Estimates, from a fitted model

For each compound: ML-estimated band gap [eV]; ML-estimated coefficient of thermal conductivity [W/mK]; ML-estimated bulk modulus [gigapascals]; ML-estimated Debye temperature [K]; ML-estimated melting point [kelvin]
RbFeCl0.2Br3.8 = 2.02 0.91 12.0 120 629
Al0.9Ga0.1P = 2.48 24.5 88 510 2109
La0.39Gd0.61AlO3 = 6.65 5.1 191 590 2220
Sb0.1Te0.4PbSe0.35S0.15 = 0.26 0.65 44.0 170 1081
CsY0.98Sc0.02HgSe3 (Cmcm) = 2.48 0.56 28.6 160 1268
Cs2Na12SnPb2O13 = 2.54 1.46 51 320 1126
AgRb2PSe4 = 2.03 0.467 18.7 150 837
Cu0.485Cs0.015GePb1.75S4 = 1.56 0.59 37.8 200 1042
KSbTe2 = 0.50 0.80 24.1 160 913
Bi2.91Sb0.09BTeO9 = 2.71 1.37 73 280 1178
WAg2S4 = 2.11 1.41 16.6 150 824
Cs4Si3Se14 = 2.18 0.69 12.5 130 837
AlLiS2 = 4.84 10.4 50 420 1498
Ga2CdTeSe3 = 2.18 1.50 38.8 210 1213
Ta11Ni5O30 = 3.50 4.54 215 460 2077
CdScO2 = 3.02 10.3 137 420 1938